| formula | symmetry | case | functional | remark | result |
|---|---|---|---|---|---|
| glassy Mg0.57Si0.19Al0.16Ta0.08O1.39 | - | - | an ML model of a learned potential | - | density 3.49 g/cm³ |
| Sr2Zn2O2SeS | P3m1 | sulfur-site nitrogen | ML-DFT-HSE06 | further charges may be stable | transition level above valence band (0/-1) 0.93 eV |